# Output of a DFT surrogate for possibly hypothetical materials

ML-DFT-r2SCAN gives a trigonal Ni₂YCaP₂(0001) slab (P3̄m1) a surface energy per unit area of 1.5 J/m². ML-r2SCAN+rVV10 on a learned potential's paths gives Al vacancy (Va_{Al}) diffusion in cubic Al₃TlSb₄ (P4̄3m) (ion charge: 3, path: the easiest) a migration energy barrier of 1.6 eV. ML-r2SCAN+rVV10 gives monolayer PtS₂ contacted by Cu(110) a work of separation without relaxation of 1.4 J/m². ML-r2SCAN+rVV10 predicts that monoclinic ScAl₃N₄(010) [wurtzite (11-20)] grown on rhombohedral RbLaO₂(101̄4) (remark: this method failed a lab check) has a work of interfacial separation of 1.5 J/m².